MoSi on a ZrO2 substrate; ML-r2SCAN (remark: a learned potential made the glass); unrelaxed work of adhesion: 1.63 J m⁻²
crystalline Nb3YC4 on a HfO2 substrate; ML-r2SCAN (remark: a learned potential made the glass); unrelaxed work of adhesion: 2.08 J m⁻²
largely disordered Nb3Ba on a ZrO2 substrate; ML-r2SCAN (remark: a learned potential made the glass); unrelaxed work of adhesion: 3.42 J m⁻²
MoV on amorphous HfO2; ML-r2SCAN (remark: a learned potential made the glass); unrelaxed work of adhesion: 2.97 J m⁻²
TiAu on a ZrO2 substrate; ML-r2SCAN (remark: a learned potential made the glass); unrelaxed work of adhesion: 3.00 J m⁻²
crystalline NbTaC2 on an Al2O3 substrate; ML-r2SCAN (remark: a learned potential made the glass); unrelaxed work of adhesion: 1.34 J m⁻²
Hf3Sc on a ZrO2 substrate; ML-r2SCAN (remark: a learned potential made the glass); unrelaxed work of adhesion: 4.57 J m⁻²
FeIr on amorphous HfO2 with 2 O/nm² between them; ML-r2SCAN (remark: a learned potential made the glass); unrelaxed work of adhesion: 2.29 J m⁻²
crystalline TaVN2 on a ZrO2 substrate; ML-r2SCAN (remark: a learned potential made the glass); unrelaxed work of adhesion: 2.52 J m⁻²
largely disordered Au3Lu on amorphous ZrO2 with 4.5 O/nm² between them; ML-r2SCAN (remark: a learned potential made the glass); unrelaxed work of adhesion: 4.41 J m⁻²
Pd3Mo on amorphous HfO2; ML-r2SCAN (remark: a learned potential made the glass); unrelaxed work of adhesion: 1.37 J m⁻²
Ru3Nb on a ZrO2 substrate; ML-r2SCAN (remark: a learned potential made the glass); unrelaxed work of adhesion: 2.59 J m⁻²
HfLa on a HfO2 substrate; ML-r2SCAN (remark: a learned potential made the glass); unrelaxed work of adhesion: 2.99 J m⁻²
crystalline Ru3TaN4 on amorphous Al2O3; ML-r2SCAN (remark: a learned potential made the glass); unrelaxed work of adhesion: 1.50 J m⁻²
crystalline Sr on an Al2O3 substrate; ML-r2SCAN (remark: a learned potential made the glass); unrelaxed work of adhesion: 2.72 J m⁻²
Zn3Sc on a HfO2 substrate; ML-r2SCAN (remark: a learned potential made the glass); unrelaxed work of adhesion: 2.52 J m⁻²
PtTc on amorphous Al2O3; ML-r2SCAN (remark: a learned potential made the glass); unrelaxed work of adhesion: 1.71 J m⁻²
Sb3Au on a HfSiO4 substrate, with 2 O/nm² at the interface; ML-r2SCAN (remark: a learned potential made the glass); unrelaxed work of adhesion: 0.85 J m⁻²
Cr3Al on an Al2O3 substrate; ML-r2SCAN (remark: a learned potential made the glass); unrelaxed work of adhesion: 1.73 J m⁻²
Ir3Ba on amorphous Al2O3 with 7 O/nm² between them; ML-r2SCAN (remark: a learned potential made the glass); unrelaxed work of adhesion: 1.91 J m⁻²
crystalline Mo3CdC4 on a HfO2 substrate, with 4.5 O/nm² at the interface; ML-r2SCAN (remark: a learned potential made the glass); unrelaxed work of adhesion: 2.81 J m⁻²
Cd3Ta on a ZrO2 substrate, with 4.5 O/nm² at the interface; ML-r2SCAN (remark: a learned potential made the glass); unrelaxed work of adhesion: 2.66 J m⁻²
crystalline Ir3Hf on a HfO2 substrate, with 4.5 O/nm² at the interface; ML-r2SCAN (remark: a learned potential made the glass); unrelaxed work of adhesion: 3.75 J m⁻²
Cr3Zr on a ZrO2 substrate; ML-r2SCAN (remark: a learned potential made the glass); unrelaxed work of adhesion: 3.63 J m⁻²
largely disordered SrZr on amorphous ZrO2; ML-r2SCAN (remark: a learned potential made the glass); unrelaxed work of adhesion: 3.89 J m⁻²
BePd on an Al2O3 substrate, with 7 O/nm² at the interface; ML-r2SCAN (remark: a learned potential made the glass); unrelaxed work of adhesion: 3.47 J m⁻²
Ga3Ag on a ZrO2 substrate; ML-r2SCAN (remark: a learned potential made the glass); unrelaxed work of adhesion: 0.69 J m⁻²
crystalline Zr3Ni on a ZrO2 substrate; ML-r2SCAN (remark: a learned potential made the glass); unrelaxed work of adhesion: 4.23 J m⁻²
crystalline Zr3Pb on an Al2O3 substrate, with 2 O/nm² at the interface; ML-r2SCAN (remark: a learned potential made the glass); unrelaxed work of adhesion: 2.90 J m⁻²
largely disordered LuZr on a ZrO2 substrate, with 7 O/nm² at the interface; ML-r2SCAN (remark: a learned potential made the glass); unrelaxed work of adhesion: 4.24 J m⁻²
largely disordered WZr on amorphous ZrO2; ML-r2SCAN (remark: a learned potential made the glass); unrelaxed work of adhesion: 4.37 J m⁻²
CoSb on a SiO2 substrate; ML-r2SCAN (remark: a learned potential made the glass); unrelaxed work of adhesion: 0.04 J m⁻²